cubic Ba₂NbScS₆ [Fm3̄m] | ML-HSE06 | predicted band gap Eg: 0.75 eV